Surrogate-model predictions for materials that may not exist (not calculations):

CsAgBr2 in Pcca | ML-r²SCAN+rVV10 | bulk modulus: 18.1 GPa